Within ML-r²SCAN+rVV10, the (011) facet of As₃S₁₂Sb₅Te₃Zn₂ [P1̄] is found to have an ionization potential (IP) of 5.60 eV. glassy Te₀.₆Al₀.₃₃Nb₀.₀₇O₁.₈₇ was studied in ML-r²SCAN+rVV10 (remark: a learned potential made the glass), where its formation energy relative to the pure elements equals -1.84 eV atom⁻¹. La3Os on amorphous SiO2 was studied in ML-r2SCAN (remark: a learned potential made the glass), where its unrelaxed interfacial separation energy per unit area equals 2.43 J/m2. The (012) surface of Hf3VCu2 [Fmm2] was studied in ML-r2SCAN, where its surface energy σ equals 2.01 J/m2.